the P4$_2$/mnm MgF$_2$(100)/P6$_3$/mmc BaAgP(0001) heterojunction was studied in ML-r²SCAN+rVV10 with HSE06 band edges, where its valence-band offset (film minus the substrate) equals -7.2 eV.

the Ba$_{0.5}$Pb$_{0.5}$Sn$_{0.75}$Ti$_{0.25}$O$_3$/BaTiO$_3$ interface, pseudomorphic on Sr$_{0.5}$Pb$_{0.5}$Zr$_{0.5}$Sn$_{0.5}$O$_3$(001) was studied in an ML model of a dielectric-dependent hybrid + SOC (remark: this method failed a lab check), where its conduction-band offset (second layer minus the first layer) equals -0.8 eV.

Within ML-r2SCAN, a neutral copper-site vacancy (V$_\text{Cu}$) in Al1 Be1 Cu1 Se3 (Cm, #8) (Cu-rich conditions) is found to have an E$_{form}$ of 0.1 eV.

Within ML-r2SCAN, O9 P3 Tl1 Zn1 (Pm, #6) (remark: without LO-TO splitting) is found to have a highest Γ-point phonon frequency of 1305 cm⁻¹.

Within ML-HSE06 with spin-orbit coupling where it matters, over all directions, Ca2Ta2O7 (Cc) is found to have a conduction-band effective mass of 1.1 m_e.

C$_7$H$_3$N$_2$KO$_6$ (P2$_1$2$_1$2, #18) was studied in ML-r²SCAN+rVV10, where its estimated band gap equals 2.3 eV.

melt-quenched amorphous Si$_{0.63}$Mg$_{0.37}$O$_x$N$_y$ (N/(N+O) = 0.18) was studied in ML-r2SCAN (remark: a learned potential made the glass), where its estimated band gap (tail states included) equals 3.6 eV.

melt-quenched amorphous Ge$_{11}$S$_{55}$Sb$_{34}$ was studied in ML-r²SCAN with HSE06's shift (remark: a learned potential made the glass; this method failed a lab check), where its estimated Tauc gap energy E$_T$ equals 1.4 eV.

the ZnCdSe (Zn content 87.5%)/In$_{0.5}$Al$_{0.375}$Ga$_{0.125}$As interface, pseudomorphic on Zn$_{0.875}$Cd$_{0.125}$Se(001) was studied in ML-HSE06 + SOC (remark: this method failed a lab check), where its conduction-band offset (second layer minus the first layer) equals 0.0 eV.

Pd3 Se2 Tl2 (R$\bar{3}$m, #166) was studied in ML-PBEsol + SOC, where its electron-phonon resistivity at 300 K equals 71 μΩ·cm.

Within ML-r²SCAN+rVV10, Ag2 Cl6 Li1 Sc1 (R$\bar{3}$m, #166) (at a temperature of 300 K) is found to have a κ$_{lat}$ without phonon-isotope scattering of 0.5 W/mK.

Ca1 Pd4 Si3 (P2$_1$/m, #11) was studied in ML-r2SCAN, where its estimated band gap equals 0.0 eV.

A (101)-oriented surface of Mg1 Ni3 O4 (P4/mmm, #123) was studied in ML-r²SCAN+U, where its VBM depth below vacuum equals 5.1 eV.

ordered Hf$_{0.75}$Ti$_{0.25}$N (R$\bar{3}$m, #166) was studied in ML-PBEsol, where its electron-phonon resistivity at 300 K equals 17 μΩ·cm.

A (103)-oriented surface of Ga1 Li2 Tl1 (P4/mmm, #123) was studied in ML-r²SCAN+rVV10, where its surface energy per unit area equals 0.7 J/m2.

Ag2 Mn4 O13 Pu2 (Pc, #7) was studied in ML-r²SCAN+U, where its m$_h$* equals 6 m_e.